Crystal  Symmetry  System  Theory  Result
Mg4O9Si2Sr  Pbca, #61  temperature: 300 K  ML-r2SCAN  cutoff frequency for 90% of the phonon heat transport 254 cm^-1
Ag3MoO17SrTe4  C2/c, #15  -  ML-r2SCAN  atomisation energy per atom 4.02 eV/atom
Na5CuO2Sb  P4/mmm  -  ML-r²SCAN shifted to the HSE06 gap  n(E ⊥ c) at 589 nm 2.25
In11La8RhY  P2/m, #10  -  ML-r2SCAN  bulk modulus (K) 52 GPa
N8NbTi7  P-6m2, #187  neutral N vacancy (V_N)  ML-r2SCAN  vacancy-induced Δμ_tot -0.001 μ_B
CsCu6F8K  R-3m, #166  temperature: 300 K  ML-r2SCAN  heat-capacity-weighted anharmonic linewidth-to-frequency ratio in percent 7.50
CrO6Ta2Ti  R3, #146  -  ML-r²SCAN+U  Debye temperature (Θ_D) 461 K
Co3AuGe6  R-3m  -  ML-r2SCAN  transverse acoustic velocity 2.15 km/s